crystal & space group & case & theory & remark & result \\
\hline
tetragonal LaTmIn$_3$Ge$_3$ & No. 123 & - & ML-DFT-r2SCAN & - & free-carrier plasma frequency 5.7 eV \\
monoclinic Cs$_2$HfW$_2$SeO$_{12}$ & No. 12 & - & ML-DFT-HSE06 & - & estimated bandgap energy 4.0 eV \\
monoclinic MgWO$_4$(110)/hexagonal CdS(11$\bar{2}$0) interface & - & - & ML-r2SCAN+rVV10 & this method failed a lab check & interfacial work of separation 0.4 J/m² \\
orthorhombic In$_3$AlAs$_4$ & No. 31 & (010) face & ML-r2SCAN+rVV10 & - & surface energy 0.7 J/m² \\
layered antiperovskite Na$_4$OI$_2$(001)/hexagonal MoSe$_2$(0001) interface & - & - & ML-r2SCAN+rVV10 with HSE06 band edges & - & valence band discontinuity ΔE$_v$ (positive if higher in Na$_4$OI$_2$) -0.3 eV \\
Cu2ZnSiTe2Se2 & C2 & (100) surface & an ML model of the study of adsorption in HSE06+D4 (starting from r2SCAN's structures) & - & oxygen adsorption energy E$_{ads}$ at the HSE06-D4 level 1.1 eV \\
film of Ag(001) on BeO(11$\bar{2}$0) & - & - & ML-r2SCAN+rVV10 with HSE06 band edges & - & E$_c$ − E$_F$ at the interface 4.8 eV \\
rhombohedral Al$_8$CuAg$_{30}$Au & No. 166 & - & ML-DFT-r2SCAN & - & free-carrier plasma frequency 6.6 eV \\
Fm-3m SrS(100) on C2/m In2Ge2O7(110), fit 3 & - & - & ML-r2SCAN+rVV10 & this method failed a lab check & interfacial work of separation 0.8 J/m² \\
In0.375Ga0.625As/InAs0.8125P0.1875 on InP(110) & - & - & ML-HSE06 + SOC & this method failed a lab check & valence band discontinuity ΔE$_v$ (positive if higher in In$_{0.375}$Ga$_{0.625}$As) -0.1 eV \\
aluminum hafnium oxynitride glass (Al$_{0.79}$Hf$_{0.21}$O$_{1.42}$N$_{0.123}$) & - & - & ML-r2SCAN+rVV10 & a learned potential made the glass & formation energy E$_f$ -3.2 eV atom⁻¹ \\
monoclinic SrAcAlTiO$_6$ & No. 11 & - & ML-PBE0 & without LO-TO splitting & top zone-centre optical mode 815 1/cm \\
hexagonal Lu$_3$InB$_5$ & No. 187 & - & ML-DFT-PBEsol & - & shear modulus 100 GPa \\
Ge–As–Te glass (48 at.% Ge, 4 at.% As and 48 at.% Te) & - & - & ML-r2SCAN with HSE06's shift & a learned potential made the glass; this method failed a lab check & estimated Tauc gap 0.3 eV \\
largely disordered Au$_3$Pb on an amorphous Al$_2$O$_3$ substrate & - & - & ML-DFT-r2SCAN & a learned potential made the glass; this method failed a lab check & Φ$_m$,eff 4.5 eV \\
PdPb$_2$ on Si(111), with interfacial As & - & - & ML-r2SCAN with HSE06 band edges & this method failed a lab check & E$_c$ − E$_F$ at the interface 0.5 eV \\
orthorhombic CrMn$_2$SiC & No. 63 & - & ML-DFT-r2SCAN & - & B$_0$ 145 GPa \\
Dy2Ho3Ga6Ge9 & P-42m & - & ML-DFT-r2SCAN & - & electron-phonon resistivity at 300 K 33 uOhm cm \\
Mn6Zn2CuSe6 & P31 & - & ML-DFT-r2SCAN & - & B$_0$ 54 GPa \\
trigonal DyTiO$_3$ & No. 157 & neutral oxygen-site vacancy, O-rich regime & ML-DFT-r2SCAN & - & formation energy 6.4 eV \\
orthorhombic YCu$_5$B$_2$ & No. 71 & - & ML-r2SCAN, quasi-harmonic to first order & - & r²SCAN orientation-averaged coefficient of linear thermal expansion at 300 K 13 10⁻⁶/K \\
rhombohedral Sr$_6$Pd$_2$RhPb$_2$ & No. 146 & (10$\bar{1}$4) face & ML-RPBE & - & E$_{ad}$ of H using RPBE -0.5 eV \\
HgMo4S8 & Cmc21 & at 300 K & ML-DFT-r2SCAN & - & κ$_L$ (isotopically pure) 7 W m-1 K-1 \\
rhombohedral CsK$_3$MgBr$_6$ & No. 167 & - & ML-r2SCAN+rVV10 & - & estimated bandgap energy 4.7 eV \\
Cs7(CN)Br6 & Pc & at 300 K & ML-DFT-r2SCAN & - & κ$_L$ (isotopically pure) 0.32 W m-1 K-1 \\
Cd4TeSe3 & P-43m & As on Te's site, in the growth that favours it most & ML-r2SCAN+rVV10 with HSE06 band edges & further charges may be stable & formation energy for E$_F$ in the middle of the band gap 0.7 eV \\
monoclinic Sc$_2$GeTe$_4$ & No. 10 & - & ML-DFT-r2SCAN & - & r2SCAN electronic dielectric constant 15 \\
Zr3Fe on Si(110) & - & - & ML-r2SCAN with HSE06 band edges & this method failed a lab check & E$_c$ − E$_F$ at the interface 0.3 eV \\
triclinic K$_4$Sc$_2$O$_5$ & No. 2 & (100) face & ML-r2SCAN+rVV10 & - & surface energy 0.6 J/m² \\
hexagonal Ta & No. 194 & P at infinite dilution & ML-DFT-r2SCAN & - & enthalpy of dissolution of the solute from its elemental form -1.0 eV \\
hexagonal RbBaGdZn$_3$O$_6$ & No. 194 & - & ML-r2SCANh & - & static k value 13 \\
Li2Pt(BrO3)6 & P3 & interstitial Pt & ML-DFT-HSE06 & further charges may be stable & transition level ε(1+/0) measured from the VBM 2.7 eV \\